Predictions of a model fitted to DFT (not simulated directly)

Crystal, Symmetry, System, Theory, Remark, Result
Si15H10BrFO3S, P-1, -, ML-r2SCAN+rVV10, -, mean electron mass 1.73 m_e
Cs5PdAs2, P63/mmc, -, ML-r2SCAN+rVV10, -, energy of formation -0.46 eV/atom
Ga2O3, Pbcn, N on O's site, ML-HSE06, further charges may be stable, transition level above valence band (0/-1) 2.22 eV
KAsN2, I-42d, -, ML-r2SCAN, -, bulk modulus 89 GPa
MgAl2As2Te, Cmc21, (201) slab, ML-r2SCAN, -, ionization energy 5.68 eV
Hg2Mo2O7, P2/c, -, ML-r2SCAN, -, static permittivity 15.9
SrCa2Sn6F18, P-1, -, ML-r2SCAN, -, energy of formation -3.00 eV/atom
KTa0.25Nb0.75O3/AgNbO3 heterostructure on SrTiO3(001), -, -, an ML model of a dielectric-dependent hybrid+SOC, this method failed a lab check, hole barrier from the first layer into the second -0.92 eV
Mg4ZnHgTe6, P1, at 300 K, ML-r2SCAN+rVV10, -, isotopically pure lattice thermal conductivity 1.99 W/(m K)
monolayer ZrS2 in contact with AuAl2 (111), -, -, ML-r2SCAN+rVV10, -, unrelaxed work of separation 1.03 J/m²
V5Si3 on 6H-SiC(0001), -, -, ML-r2SCAN with HSE06 band edges, this method failed a lab check, electron barrier 1.00 eV
In0.75Ga0.25As0.1875P0.8125/Zn0.375Mg0.625S on AlAs0.6875Sb0.3125(001), -, -, ML-HSE06+SOC, this method failed a lab check, electron barrier from the first layer into the second 0.69 eV
Zr2NiP2, P63/mmc, -, ML-r2SCAN, -, shear modulus 92 GPa
orthorhombic Sr2SnS4 (100)/tetragonal AgIn5Se8 (001) interface, -, -, ML-r2SCAN+rVV10 with HSE06 band edges, -, valence offset (film less substrate) -0.23 eV
Zn2Al2Te5, P212121, -, ML-HSEsol, -, estimated band gap 2.37 eV
Gd6SeO12, R-3, -, ML-HSE06, -, estimated band gap 3.55 eV
Ba2Mg3Rh2, R-3, -, ML-r2SCAN, -, energy of formation -0.25 eV/atom
Cd3SiSb2Te2, P-4m2, temperature: 300, ML-r2SCAN+rVV10, -, mean lattice thermal conductivity with one isotope of each element at 300 K by the Boltzmann equation in r2SCAN 3.5 W/(m K)
monolayer MoSi2N4 in contact with V (110), -, -, ML-r2SCAN+rVV10, -, unrelaxed work of separation 1.10 J/m²
Sc4Rh3Sn, R-3m, (10-14) surface, ML-RPBE, -, adsorption energy of H by RPBE -0.61 eV
BaTa5Ag3, P21, -, ML-r2SCAN, -, energy of formation 0.14 eV/atom
MgMnIr2, P4/mmm, "Ir interstitial migration, path: the easiest", ML-r2SCAN on a learned potential's paths, -, migration barrier 0.63 eV
AuPSe3, C2/m, -, ML-r2SCAN+rVV10, -, bulk modulus 25.4 GPa
NaYSi2O6, Cc, -, ML-r2SCAN, without LO-TO splitting, top optical phonon 1106 cm-1
CuAlSc4Se8, P1, at 300 K, ML-r2SCAN, -, isotopically pure lattice thermal conductivity 2.72 W/(m K)
Ba2CaP2, Cmcm, -, ML-r2SCAN+rVV10, -, estimated band gap 1.04 eV
Mn3RhS6, R-3, -, ML-HSE06, -, estimated band gap 0.00 eV
Ca3Ni3PdO8, R-3m, -, ML-r2SCAN+U, -, shear modulus 76 GPa
SrNi2RuB, P4/mmm, -, ML-r2SCAN, -, estimated band gap 0.00 eV
Hf3ScN2, P63/mmc, "neutral N vacancy, N-rich", ML-r2SCAN, -, defect formation energy 4.07 eV
MgRbBr3, Pnma, -, ML-r2SCAN and r2SCAN+rVV10, -, static permittivity 7.1